Estimated by a model fitted to DFT

| formula | symmetry | case | functional | result |
|---|---|---|---|---|
| wurtzite GaN | P63mc, #186 | Te_N-Si_Ga complex | ML-HSE | binding energy (positive if they attract) (between neutral defects) -0.61 eV |
| monoclinic ZrO2 | - | migration of the sodium interstitial, charge state +1 | estimated r²SCAN | migration barrier 2.4 eV |